Task: estimate the ML-r2SCAN result for the Co host with P solute at T = 800 K.
Answer: GB segregation free energy -0.84 eV

Task: estimate the ML-r2SCAN result for Zr in hcp Co at 450 K.
Answer: GB segregation free energy -0.91 eV

Q: What does ML-r2SCAN give for the Co host with Mg solute at T = 800 K?
A: The GB segregation free energy is -0.51 eV.

Task: estimate the ML-r2SCAN result for the Ni host with Ca solute at T = 850 K.
Answer: GB segregation free energy -1.59 eV

Task: estimate the ML-r2SCAN result for the Cu host with Br solute at T = 500 K.
Answer: GB segregation free energy -1.15 eV

Q: What does ML-r2SCAN give for the Rh host with Se solute at T = 550 K?
A: The GB segregation free energy is -1.12 eV.

Q: What does ML-r2SCAN give for Hf dissolved in Co (hcp) at 400 K?
A: The GB segregation free energy is -0.69 eV.

Q: What does ML-r2SCAN give for the Ni host with Ru solute at T = 700 K?
A: The GB segregation free energy is -0.23 eV.

Q: What does ML-r2SCAN give for the Ag host with Sb solute at T = 550 K?
A: The GB segregation free energy is -0.17 eV.

Q: What does ML-r2SCAN give for Nb in hcp Co at 800 K?
A: The GB segregation free energy is -0.48 eV.

Task: estimate the ML-r2SCAN result for the Au host with Sb solute at T = 650 K.
Answer: GB segregation free energy -0.35 eV

Q: What does ML-r2SCAN give for the Rh host with Pd solute at T = 900 K?
A: The GB segregation free energy is -0.24 eV.